SnGe4AsC2 in P4mm, No. 99, As/Ge site exchange, charge: 0 by ML-DFT-r2SCAN => energy to exchange two nearby atoms 0.09 eV
Gd2Ir2O7 in Fd-3m, Gd and Ir on each other's sites, charge: 0 by ML-DFT-r2SCAN => energy to exchange two nearby atoms 3.42 eV
Sc8CoZn2 in C2/m, No. 12, Co/Zn site exchange, charge: 0 by ML-DFT-r2SCAN => energy to exchange two nearby atoms 0.18 eV
Mg2TiO4 in Pnma, No. 62, Mg/Ti site exchange, charge: 0 by ML-DFT-r2SCAN => energy to exchange two nearby atoms 2.30 eV
RuAl4 in Cmmm, Al and Ru on each other's sites, charge: 0 by ML-DFT-r2SCAN => energy to exchange two nearby atoms 1.69 eV
Th6Fe6PdC5 in P3m1, C and Th on each other's sites, charge: 0 by ML-DFT-r2SCAN => energy to exchange two nearby atoms 6.14 eV
Zr5RuSb3 in P6_3/mcm, No. 193, Ru/Sb site exchange, charge: 0 by ML-DFT-r2SCAN => energy to exchange two nearby atoms 1.52 eV
CaIr2Si2 in P21/c, Ir and Si on each other's sites, charge: 0 by ML-DFT-r2SCAN => energy to exchange two nearby atoms 3.37 eV